# Predictions of a model fitted to DFT for materials that may not exist

Calculations on amorphous In₀.₈Si₀.₁₆Sn₀.₀₄O₁.₆ with ML-r2SCAN+rVV10 (remark: a learned potential made the glass) yield a formation energy of -1.99 eV/atom.